Properties predicted by machine learning for possibly hypothetical materials.

crystalline HfNb deposited on a-Al$_{2}$O$_{3}$, with 4.5 interfacial O atoms per nm² | ML-r2SCAN meta-GGA (remark: a learned potential made the glass; this method failed a lab check) | WF_eff 3.69 eV
RuSn deposited on a-ZrO$_{2}$, with 4.5 interfacial O atoms per nm² | ML-r2SCAN meta-GGA (remark: a learned potential made the glass; this method failed a lab check) | WF_eff 4.80 eV
BeMo deposited on a-ZrO$_{2}$, with 2 interfacial O atoms per nm² | ML-r2SCAN meta-GGA (remark: a learned potential made the glass; this method failed a lab check) | WF_eff 3.99 eV
crystalline HfTiC2 on amorphous ZrO2 with 4.5 O/nm² between them | ML-r2SCAN meta-GGA (remark: a learned potential made the glass; this method failed a lab check) | WF_eff 3.50 eV
Ba$_{3}$Nb deposited on a-Al$_{2}$O$_{3}$ | ML-r2SCAN meta-GGA (remark: a learned potential made the glass; this method failed a lab check) | WF_eff 3.26 eV
Ni3In on amorphous HfO2 | ML-r2SCAN meta-GGA (remark: a learned potential made the glass; this method failed a lab check) | WF_eff 4.07 eV
Co$_{3}$Al deposited on a-SiO$_{2}$ | ML-r2SCAN meta-GGA (remark: a learned potential made the glass; this method failed a lab check) | WF_eff 4.11 eV
Mo$_{3}$Zn deposited on a-ZrO$_{2}$ | ML-r2SCAN meta-GGA (remark: a learned potential made the glass; this method failed a lab check) | WF_eff 4.02 eV
IrNi on amorphous Al2O3 | ML-r2SCAN meta-GGA (remark: a learned potential made the glass; this method failed a lab check) | WF_eff 4.65 eV
Ni$_{3}$Lu deposited on a-ZrO$_{2}$ | ML-r2SCAN meta-GGA (remark: a learned potential made the glass; this method failed a lab check) | WF_eff 3.89 eV
crystalline Ti3WC4 on amorphous ZrO2 | ML-r2SCAN meta-GGA (remark: a learned potential made the glass; this method failed a lab check) | WF_eff 4.13 eV
crystalline MoWC$_{2}$ deposited on a-Al$_{2}$O$_{3}$ | ML-r2SCAN meta-GGA (remark: a learned potential made the glass; this method failed a lab check) | WF_eff 4.19 eV
Al$_{3}$W deposited on a-HfO$_{2}$ | ML-r2SCAN meta-GGA (remark: a learned potential made the glass; this method failed a lab check) | WF_eff 3.53 eV
crystalline VZrC2 on amorphous ZrO2 with 4.5 O/nm² between them | ML-r2SCAN meta-GGA (remark: a learned potential made the glass; this method failed a lab check) | WF_eff 3.59 eV
crystalline Hf$_{3}$Tl deposited on a-ZrO$_{2}$ | ML-r2SCAN meta-GGA (remark: a learned potential made the glass; this method failed a lab check) | WF_eff 3.59 eV
largely disordered Zn$_{3}$Ir deposited on a-Al$_{2}$O$_{3}$, with 7 interfacial O atoms per nm² | ML-r2SCAN meta-GGA (remark: a learned potential made the glass; this method failed a lab check) | WF_eff 5.06 eV
largely disordered PtTi deposited on a-Al$_{2}$O$_{3}$, with 4.5 interfacial O atoms per nm² | ML-r2SCAN meta-GGA (remark: a learned potential made the glass; this method failed a lab check) | WF_eff 4.40 eV
PtHf on amorphous ZrO2 | ML-r2SCAN meta-GGA (remark: a learned potential made the glass; this method failed a lab check) | WF_eff 3.78 eV
W$_{3}$Bi deposited on a-SiO$_{2}$ | ML-r2SCAN meta-GGA (remark: a learned potential made the glass; this method failed a lab check) | WF_eff 4.10 eV
Al3Sb on amorphous SiO2 | ML-r2SCAN meta-GGA (remark: a learned potential made the glass; this method failed a lab check) | WF_eff 3.99 eV
crystalline Ta$_{3}$Bi deposited on a-ZrO$_{2}$, with 4.5 interfacial O atoms per nm² | ML-r2SCAN meta-GGA (remark: a learned potential made the glass; this method failed a lab check) | WF_eff 3.84 eV
crystalline IrW on amorphous HfO2 | ML-r2SCAN meta-GGA (remark: a learned potential made the glass; this method failed a lab check) | WF_eff 4.45 eV
Pt$_{3}$Ta deposited on a-SiO$_{2}$ | ML-r2SCAN meta-GGA (remark: a learned potential made the glass; this method failed a lab check) | WF_eff 4.69 eV
Ba$_{3}$Ti deposited on a-Al$_{2}$O$_{3}$ | ML-r2SCAN meta-GGA (remark: a learned potential made the glass; this method failed a lab check) | WF_eff 3.27 eV